Within ML-r2SCAN and HSE06, NaSrSb in Pnma is found to have a refractive index of 2.77.